Estimates, from a fitted model

For each compound: ML-estimated linear thermal expansion coefficient [ppm/°C]; ML-estimated formation enthalpy [eV/atom]
Zr0.8Ti0.2H2 = 10.0 -0.55
Ca2PtO3 = 10.3 -2.40
Pr4Si3O12 = 9.9 -3.62
ScRhO3 = 7.8 -2.42
Cr0.76Ga0.24CuO2 = 6.6 -1.70
Hf6Sn2WS18 = 9.9 -1.32
PtC2 = 7.9 0.34
CaVAgSe4 = 15.3 -0.94
Co0.4Pt0.6 = 13.1 -0.10
NdHo3Cr4S6O6 = 9.6 -2.45
Mn2HPO5 = 10.1 -2.20
Cd2Si = 16.2 0.02
Sr2P = 19.6 -1.00
Cr1.002Fe0.003H0.96Li0.04O2 = 11.0 -1.91
Be2FeH6 = 19.5 -0.11
AuCl2.75I0.25 = 30.1 -0.29
cubic Ni0.29Zn0.71O (Fm-3m, no. 225) = 12.8 -1.61
TaPSeO3 = 10.2 -2.13
Tm1.99Fe0.01SiO5 = 7.2 -3.73
tetragonal Sr2NiN2 (I4/mmm, no. 139) = 17.2 -0.69
CrO6TeYb = 6.0 -2.32